Estimated by a model fitted to DFT

When P-3m1 Ba5Ta4O15(0001) on R-3 CaSnF6(11-20) is calculated with estimated r2SCAN+rVV10, the ideal work of separation is 0.52 J m⁻².